Surrogate-model predictions

Calculations on YbIn (110) [Pm-3m] with a MoO2 (001) [P4_2/mnm] overlayer with estimated r2SCAN+rVV10 yield a work of separation of 2 J/m².

Calculations on SrGeTeO6 (0001) [P312] with an Ag3Sn (100) [Pmmn] overlayer with estimated r2SCAN+rVV10 (remark: this method failed a lab check: work of separation) yield a work of separation of 0.6 J/m².

With estimated r2SCAN+rVV10, we obtain for BaAg2 (112) [Imma] with a TiRu (110) [Pm-3m] overlayer a work of separation of 2.3 J/m².

Calculations on CaSnO3 (10-14) [R-3] with a HfRu (110) [Pm-3m] overlayer with estimated r2SCAN+rVV10 (remark: this method failed a lab check: work of separation) yield a work of separation of 3 J/m².

Calculations on Zr2Ni (110) [I4/mcm] with a Ti3O (0001) [P-31c] overlayer with estimated r2SCAN+rVV10 yield a work of separation of 4.1 J/m².

With estimated r2SCAN+rVV10, we obtain for Mo3Al2C (100) [P4_132] with a TaS3 (10-2) [P2_1/m] overlayer a work of separation of 1.6 J/m².

Calculations on Pm-3n Mo3Ge(111) on Fm-3m Co2FeSi(111) with estimated r2SCAN+rVV10 yield a work of separation of 6.1 J/m².

Calculations on CuAlSe2 (101) [I-42d] with a Mg (0001) [P6_3/mmc] overlayer with estimated r2SCAN+rVV10 (remark: this method failed a lab check: work of separation) yield a work of separation of 0.8 J/m².